# Approximate values from a learned model for materials that may not exist

1. Sc3Pd4In2 (C2/m, #12): ML-r2SCAN bulk modulus 112 GPa
2. Sr2HfZn2Ge4O14 (P212121): ML-r2SCANh static permittivity 11
3. β-AlxIn1−xGaO3 (x = 0.75)–β-(AlxGa1−x)2O3 (x = 0.25) heterointerface, coherently strained to (010)-oriented β-Al0.75In0.5Ga0.75O3: an ML model of a dielectric-dependent hybrid with spin–orbit coupling (remark: this method failed a lab check) hole barrier from the first layer into the second -0.1 eV
4. a-Hf0.58Sc0.26Y0.16Ox: ML-r2SCAN+rVV10 (remark: a learned potential made the glass) formation energy -3.8 eV/atom
5. Pt4In3Ga (P21/m, #11): ML-r2SCAN shear modulus 41 GPa
6. Hf6GaPb (Fm-3m, #225): ML-r2SCAN shear modulus 55 GPa
7. Rh(111)/single-layer SnSe junction: ML-r2SCAN+rVV10 with HSE06 band edges (remark: this method failed a lab check) electron barrier 0.6 eV
8. FrVMo2O8 (P-3m1, #164): ML-r2SCAN+U shear modulus 20 GPa